| Crystal | Space group | System | Functional | Remark | Result |
|---|---|---|---|---|---|
| orthorhombic barium disilicate | - | K dopant on a Ba site, in the growth that favours it most | ML-r²SCAN with HSE06 band edges | further charges may be stable | defect formation energy E^f for a mid-gap Fermi level 0.06 eV |
| NbPdGe | P4/nmm | interstitial Ge diffusion, path: the easiest | ML-r²SCAN on a learned potential's paths | - | migration barrier 0.60 eV |
| In0.5625Al0.4375As0.75Sb0.25–InAlAs (In content 50%) heterointerface grown on GaSb(110) | - | - | ML-HSE06+SOC | this method failed a lab check | valence-band edge of In0.5625Al0.4375As0.75Sb0.25 above that of In0.5Al0.5As 0.19 eV |
| K3BiNi2O6 | C2/m | - | ML-r²SCAN+U | - | modulus of rigidity (G) 56 GPa |
| amorphous Al62B31Zr7 oxynitride with 23% N | - | - | ML-r²SCAN+rVV10 | a learned potential made the glass | tensile modulus 140 GPa |
| cadmium selenide (CdSe) | P3121 | (0001) surface | ML-r²SCAN+rVV10 | - | surface energy σ 0.41 J m⁻² |
| R-3m TlErS2(0001) on Fd-3m Si(100), fit 4 | - | - | ML-r²SCAN+rVV10 | this method failed a lab check | work of separation 0.56 J m⁻² |
| MgZnSn2As4 | I-4 | Lu dopant on a Zn site | ML-r²SCAN+rVV10 with HSE06 band edges | further charges may be stable | (1+/0) level relative to the valence band maximum 0.99 eV |